Machine-learning estimates for possibly hypothetical materials:

## Sb₄As₃ (R3̄m)
ML-r²SCAN results
plasma frequency: 3.12 eV

## FeRh₂Ag₂ (C2/m)
ML-r²SCAN results
plasma frequency: 4.33 eV

## Ta2Ca4Y (P-1)
ML-r²SCAN results
plasma frequency: 1.95 eV

## Sc2Pd3Zn2 (C2/m)
ML-r²SCAN results
plasma frequency: 4.21 eV

## NbPd₈RhAl₂ (P4/mmm)
ML-r²SCAN results
plasma frequency: 3.23 eV

## KPt₁₁Ga₂₀ (P3̄m1)
ML-r2SCAN+rVV10, from the Fermi surface results
mean plasma frequency: 4.69 eV

## Y₁₉Al₆Te₄ (P2/m)
ML-r2SCAN+rVV10 results
plasma frequency: 1.28 eV

## La₆Be₃Zn₃Ni₁₁Bi (C2/m)
ML-r²SCAN results
plasma frequency: 2.52 eV

## Sc₂Rh₅B₂Sb (P4/mbm)
ML-r²SCAN results
plasma frequency: 3.54 eV

## Al₂Zn₅Ni₅ (P6̄m2)
ML-r²SCAN results
plasma frequency: 5.21 eV

## La4AuTeS2 (P2/m)
ML-r2SCAN+rVV10 results
plasma frequency: 2.40 eV

## Ni₂IrZn (Cmmm)
ML-r²SCAN results
plasma frequency: 5.60 eV

## Ca₃CuPd₃Pt₉Au₉ (Cmm2)
ML-r²SCAN results
plasma frequency: 3.68 eV

## ZrGeAu (Pnma)
ML-r²SCAN results
plasma frequency: 2.95 eV

## Sc4BiP2 (Cmcm)
ML-r²SCAN results
plasma frequency: 2.17 eV

## Pt7SnSb2 (I4/mmm)
ML-r²SCAN results
plasma frequency: 4.21 eV

## Ca₃Al₆In₆Si (Cm)
ML-r²SCAN results
plasma frequency: 4.06 eV

## YTa₄Nb₅ (P4/mmm)
ML-r²SCAN results
plasma frequency: 5.15 eV

## SrZrNi₁₀ (I4mm)
ML-r²SCAN results
plasma frequency: 3.13 eV

## La₃Y₄Ga₄Ag₃Rh (Immm)
ML-r²SCAN results
plasma frequency: 2.21 eV

## Hf₃Sc₃Al₉Ni₄ (I4̄3m)
ML-r²SCAN results
plasma frequency: 1.90 eV

## ScZrIn₂ (Cmmm)
ML-r²SCAN results
plasma frequency: 4.03 eV

## NaCo₃Cu₃HgAu₄Se₁₂ (P3m1)
ML-r2SCAN+rVV10 results
plasma frequency: 1.85 eV

## Mg₁₄CrCu (P6̄m2)
ML-r²SCAN results
plasma frequency: 4.71 eV

## Li2ScGa (Fm-3m)
ML-r²SCAN results
plasma frequency: 1.92 eV

## Sr₄ON₃ (Cmmm)
ML-r²SCAN results
plasma frequency: 1.35 eV

## ZrCuAl (Imm2)
ML-r²SCAN results
plasma frequency: 3.81 eV

## La4Co2CN (Immm)
ML-r2SCAN, from the Fermi surface results
mean plasma frequency: 2.20 eV

## Sc₈RuGe₂ (P6̄m2)
ML-r²SCAN results
plasma frequency: 1.67 eV

## Sc₂Mo₃Si₄ (P2₁/c)
ML-r²SCAN results
plasma frequency: 1.75 eV

## Ca₆V₃Sn₁₂Sb₄P₂ (Pmmn)
ML-r2SCAN+rVV10 results
plasma frequency: 2.82 eV

## La₃₆Y₃Mg₁₄Zr₄Pd₂ (P6₃/mmc)
ML-r²SCAN results
plasma frequency: 1.49 eV